Machine-learning estimates for materials that may not exist (not first-principles results).

(10-10) hexagonal Pd2Si3 surface (space group P63/mmc) | ML-DFT-PBEsol | E_surf: 1.20 J/m2